Within ML-r²SCAN+rVV10, HgMnGa4S8 in P-4 is found to have a vibrational contribution to the free energy at 100 K of 36.1 meV atom⁻¹.